Surrogate-model predictions

ML-estimated r2SCAN predicts that vacancy-assisted diffusion of substitutional cobalt on silicon sites in 3C-silicon carbide (1+ charge state) has a migration barrier of 5.42 eV.

ML-predicted HSE06 predicts that a silver dopant on a gallium site next to a silicon dopant on an antimony site in zinc-blende gallium antimonide has an association energy (Ag$_\text{Ga}$[-] + Si$_\text{Sb}$[-] → (Ag$_\text{Ga}$-Si$_\text{Sb}$)[2-], energy released on pairing) of -0.14 eV.

ML-estimated HSE06 predicts that a carbon dopant on a boron site next to iron in an interstitial position in h-boron nitride in No. 194 has an association energy (p-type limit, E$_{F}$ = E$_{v}$, energy released on pairing) of -1.81 eV.

ML-estimated HSE06 gives copper interstitial migration in diamond-cubic carbon (1- charge state) a migration barrier of 1.54 eV.

estimated HSE06 predicts that an indium dopant on a zinc site next to sodium in an interstitial position in zinc-blende ZnS in No. 216 (remark: shallow levels aren't counted) has a trap level E$_{t}$ − E$_{v}$ (+/0) of 3.18 eV.

estimated HSE06 gives an arsenic dopant on an oxygen site next to a scandium dopant on an yttrium site in bixbyite yttrium oxide an association energy (E$_{F}$ = E$_{v}$ + E$_{g}$/2, energy released on pairing) of 0.57 eV.

estimated HSE06 predicts that Ta on Al's site next to a vacancy of Al in zinc-blende AlAs in F-43m (remark: shallow levels aren't counted) has a trap level E$_{t}$ − E$_{v}$ (0/-) of 0.79 eV.

estimated HSE06 predicts that Ga migration by the interstitial mechanism in Ge in Fd-3m (diamond-cubic, charge 0) has a migration barrier of 0.92 eV.

estimated HSE06 gives a cadmium dopant on an aluminum site next to a zinc dopant on an aluminum site in alpha-alumina (remark: shallow levels aren't counted) a trap level E$_{t}$ − E$_{v}$ (2+/+) of 0.13 eV.

estimated HSE06 gives an arsenic dopant on a sulfur site next to lithium in an interstitial position in 2H-molybdenum disulfide in No. 194 an association energy (As$_\text{S}$[-] + Li$_\text{i}$[+] → (As$_\text{S}$-Li$_\text{i}$)[0], energy released on pairing) of 0.54 eV.

ML-estimated HSE06 gives Sc on Si's site next to Zn on Si's site in ZrSiO4 in I41/amd an association energy (Sc$_\text{Si}$[-] + Zn$_\text{Si}$[0] → (Sc$_\text{Si}$-Zn$_\text{Si}$)[-], energy released on pairing) of 0.35 eV.

ML-predicted HSE06 gives chromium interstitial migration in monoclinic zirconia (neutral charge state) a migration barrier of 2.37 eV.

surrogate HSE06 predicts that a magnesium dopant on a lanthanum site next to carbon in an interstitial position in hexagonal lanthanum oxide in No. 164 (remark: shallow levels aren't counted) has a trap level E$_{t}$ − E$_{v}$ (+/-) of 3.33 eV.

estimated HSE06 predicts that an iron dopant on an aluminum site next to a gallium dopant on an aluminum site in wurtzite aluminum nitride in No. 186 has an association energy (n-type limit, E$_{F}$ = E$_{c}$, energy released on pairing) of -0.01 eV.

surrogate r2SCAN gives P migration by the interstitial mechanism in ZnSe in F-43m (zinc-blende, charge +1) a migration barrier of 0.78 eV.

ML-HSE06 predicts that Li on Zn's site next to interstitial Ni in wurtzite ZnO in P63mc has an association energy (Li$_\text{Zn}$[-] + Ni$_\text{i}$[+] → (Li$_\text{Zn}$-Ni$_\text{i}$)[0], energy released on pairing) of 1.13 eV.